Estimated by a model fitted to DFT

Calculations on P6/mmm AlB2(0001) on P21/m HfTe3(001) with ML-predicted r2SCAN+rVV10 yield a work of separation of 0.5 J m⁻².
With ML-predicted r2SCAN+rVV10, we obtain for Pm-3m TiRe(111) on I41/a CaWO4(112) (remark: this method failed a lab check: work of separation) a work of separation of 1.8 J m⁻².
With ML-predicted r2SCAN+rVV10, we obtain for a film of LaS(100) [Fm-3m] on PtGe(011) [Pnma] a work of separation of 1.7 J m⁻².
Calculations on the ZrO2(001) (tetragonal zirconia type)/Na(110) interface with ML-predicted r2SCAN+rVV10 (remark: this method failed a lab check: a work of adhesion's change between two substrates) yield a work of separation of 0.8 J m⁻².
Calculations on a film of Co2FeSi(111) [Fm-3m] on NaLuS2(0001) [R-3m] with ML-predicted r2SCAN+rVV10 (remark: this method failed a lab check: work of separation) yield a work of separation of 0.7 J m⁻².
Calculations on a film of ZrMo2(111) [Fd-3m] on CuGaS2(103) [I-42d] with ML-predicted r2SCAN+rVV10 (remark: this method failed a lab check: work of separation) yield a work of separation of 3.4 J m⁻².
Calculations on a film of Co(10-10) [P6_3/mmc] on Cr(111) [Im-3m] with ML-predicted r2SCAN+rVV10 yield a work of separation of 4.3 J m⁻².
Calculations on a film of Ti2InN(0001) [P6_3/mmc] on La2GeI2(0001) [R-3m] with ML-predicted r2SCAN+rVV10 (remark: this method failed a lab check: work of separation) yield a work of separation of 0.6 J m⁻².